Al (P63/mmc), dilute As solute
functional: ML-r²SCAN
solution enthalpy referenced to the pure solute element: 0.7 eV

Nb (columbium) (I4̄3m), As in dilute solid solution
functional: ML-r²SCAN
solution enthalpy referenced to the pure solute element: -1.4 eV

Sb (elemental antimony) (R3̄m), Ba in dilute solid solution
functional: ML-r2SCAN+rVV10
solution enthalpy referenced to the pure solute element: -1.1 eV

La (lanthanum metal) (P6₃/mmc), Nb in dilute solid solution
functional: ML-r²SCAN
solution enthalpy referenced to the pure solute element: 1.2 eV